# Approximate values from a learned model (not simulated directly)

When tetragonal ZnSc2SnP4 (I-42m) is calculated with ML-DFT-r2SCAN, the κL (avg., isotopically pure, 300 K, r2SCAN-BTE) is 11 W/m·K.
We ran ML-r2SCAN+U+rVV10 on rhombohedral Na4MnBr6 (R-3c) (300 K) and found that its phonon thermal conductivity of the isotopically pure crystal is 0.6 W/m·K.
When NaSrYSe5 (P2) (at 300 K) is calculated with ML-r2SCAN+rVV10, the phonon thermal conductivity of the isotopically pure crystal is 1.2 W/m·K.
We ran ML-r2SCAN+rVV10 on monoclinic PbONH (C2/m) (temperature: 300) and found that its κL (avg., isotopically pure, 300 K, r2SCAN-BTE) is 6 W/m·K.
We ran ML-r2SCAN+rVV10 on LaSCl (P4/nmm) (at 300 K) and found that its phonon thermal conductivity of the isotopically pure crystal is 4 W/m·K.
When CdAl2Te4 (I-4) is calculated with ML-DFT-r2SCAN, the κL (avg., isotopically pure, 300 K, r2SCAN-BTE) is 4 W/m·K.
We ran ML-DFT-r2SCAN on monoclinic HgGa2O4 (C2/m) and found that its κL (avg., isotopically pure, 300 K, r2SCAN-BTE) is 9 W/m·K.
We ran ML-r2SCAN+rVV10 on monoclinic Ba6Mn3Se4S5 (Cm) and found that its κL (avg., isotopically pure, 300 K, r2SCAN-BTE) is 1.7 W/m·K.
We ran ML-DFT-r2SCAN on rhombohedral AlBO3 (aluminum orthoborate) (R-3c) (temperature: 300) and found that its κL (avg., isotopically pure, 300 K, r2SCAN-BTE) is 44 W/m·K.
When tetragonal Ni2GaPN4 (I-4) (300 K) is calculated with ML-DFT-r2SCAN, the phonon thermal conductivity of the isotopically pure crystal is 33 W/m·K.
When BaY4Si5S17 (P21/m) is calculated with ML-DFT-r2SCAN, the κL (avg., isotopically pure, 300 K, r2SCAN-BTE) is 0.8 W/m·K.
When tetragonal KBaSbO4 (I4mm) is calculated with ML-DFT-r2SCAN, the κL (avg., isotopically pure, 300 K, r2SCAN-BTE) is 4 W/m·K.
When monoclinic K2CuCdPuTe4 (Cm) is calculated with ML-DFT-r2SCAN, the κL (avg., isotopically pure, 300 K, r2SCAN-BTE) is 0.8 W/m·K.
When hexagonal SrSi4Se9 (P-6c2) (300 K) is calculated with ML-DFT-r2SCAN, the phonon thermal conductivity of the isotopically pure crystal is 0.6 W/m·K.
When triclinic YGa3O6 (P-1) (300 K) is calculated with ML-DFT-r2SCAN, the phonon thermal conductivity of the isotopically pure crystal is 8 W/m·K.
When trigonal K3NdSb2O6 (P-3m1) is calculated with ML-DFT-r2SCAN, the κL (avg., isotopically pure, 300 K, r2SCAN-BTE) is 1.8 W/m·K.
We ran ML-r2SCAN+rVV10 on tetragonal LiFeO2 (lithium iron(III) oxide) (I-42d) and found that its κL (avg., isotopically pure, 300 K, r2SCAN-BTE) is 24 W/m·K.
When trigonal HfW2O8 (hafnium tungstate) (P-31c) (300 K) is calculated with ML-DFT-r2SCAN, the phonon thermal conductivity of the isotopically pure crystal is 2.0 W/m·K.
We ran ML-DFT-r2SCAN on tetragonal Ba2SrGa2O6 (I4/mmm) and found that its κL (avg., isotopically pure, 300 K, r2SCAN-BTE) is 5 W/m·K.
We ran ML-r2SCAN+rVV10 on rhombohedral Li4Zn3Ga4GeAs8 (R3m) (temperature: 300) and found that its κL (avg., isotopically pure, 300 K, r2SCAN-BTE) is 4 W/m·K.
We ran ML-r2SCAN+rVV10 on triclinic PTeS2 (P1) (300 K) and found that its phonon thermal conductivity of the isotopically pure crystal is 0.7 W/m·K.
We ran ML-r2SCAN+U on Mg2GeF6 (P-31m) (at 300 K) and found that its phonon thermal conductivity of the isotopically pure crystal is 3.0 W/m·K.
We ran ML-r2SCAN+U+rVV10 on cubic Cs2LiFeH6 (Fm-3m) (300 K) and found that its phonon thermal conductivity of the isotopically pure crystal is 3 W/m·K.
When monoclinic CsAgAu2Se2 (C2/m) (300 K) is calculated with ML-r2SCAN+rVV10, the phonon thermal conductivity of the isotopically pure crystal is 0.5 W/m·K.